RbF(100) on a GaP(110) substrate by ML-r2SCAN+rVV10 with HSE06 band edges => VBM of RbF relative to GaP -2.68 eV
MgS(100) on a BaAu2P4(001) substrate by ML-r2SCAN+rVV10 with HSE06 band edges => VBM of MgS relative to BaAu2P4 -1.41 eV